Estimated by a model fitted to DFT

According to estimated HSE06, As replacing a Hf atom paired with Sc in place of one Hf atom in baddeleyite-type HfO2 has a binding energy for E_F pinned at the conduction band's bottom of -0.44 eV.

At the surrogate HSE06 level, the Cl_Si-H_i complex in 4H-SiC shows a binding energy, neutral complex from neutral partners of 2.78 eV.